Machine-learning estimates, not calculations

Task: estimate the ML-predicted r2SCAN+rVV10 result for a hexagonal Zr5Si3(0001)/bcc niobium(111) stack.
Answer: W_sep 4.47 J/m²